# Values estimated by a neural network for known or invented materials (not simulated directly)

ML-r2SCAN meta-GGA predicts that Mn$_2$CoBi (Imm2, no. 44) has a highest plasma frequency of 3.03 eV. ML-r2SCAN meta-GGA predicts that C4Mn5 (I4/mmm) has a highest plasma frequency of 3.21 eV. ML-r2SCAN meta-GGA gives Ti$_3$Al$_2$ (R$\bar{3}$m, no. 166) a highest plasma frequency of 2.79 eV. ML-r2SCAN+rVV10 predicts that CaZnBi (C2/m) has a highest plasma frequency of 1.16 eV. ML-r2SCAN meta-GGA predicts that La$_2$YNi$_4$Ge$_3$ (P$\bar{4}$m2, no. 115) has a highest plasma frequency of 3.36 eV. ML-r2SCAN meta-GGA gives TiVCo$_2$ (Amm2, no. 38) a highest plasma frequency of 3.13 eV. ML-r2SCAN meta-GGA predicts that Ac$_4$La$_2$Ga$_5$CuIr$_6$ (P2$_1$/m, no. 11) has a highest plasma frequency of 2.98 eV. ML-r2SCAN meta-GGA gives Mg$_2$PtGe (P6$_3$/mmc, no. 194) a highest plasma frequency of 5.26 eV. ML-r2SCAN meta-GGA gives CuAg$_3$Zn$_4$ (P4/mmm, no. 123) a highest plasma frequency of 8.98 eV. ML-r2SCAN meta-GGA predicts that Mg$_2$HfLa$_9$ (I4$_1$/a, no. 88) has a highest plasma frequency of 2.23 eV. ML-r2SCAN meta-GGA gives TmLu$_3$Al$_8$ (Pbca, no. 61) a highest plasma frequency of 4.45 eV. ML-r2SCAN meta-GGA gives LaCuGe (P4/nmm, no. 129) a highest plasma frequency of 2.27 eV.